Approximate values from a learned model for materials that may not exist.

ML-r2SCAN+rVV10 gives Rb10Ca3Ga6Te10S7 (space group C2/c) a width of the widest forbidden frequency range between phonon bands of 51 cm-1.

ML-r2SCAN+U predicts that Ruddlesden–Popper Sr2FeO3F has a width of the widest forbidden frequency range between phonon bands of 16 cm-1.

ML-DFT-r2SCAN gives LaGa2N3 (space group Cmc2_1) a width of the widest forbidden frequency range between phonon bands of 28 cm-1.

ML-DFT-r2SCAN predicts that WIn5 (space group P6322) has a width of the widest forbidden frequency range between phonon bands of 3 cm-1.